Learned estimates of DFT results for possibly hypothetical materials

When C incorporated on the N sublattice (CN) in B1 AlN is calculated with ML-HSE (remark: further charges may be stable), the (0/-1) CTL above the VBM is 0.8 eV.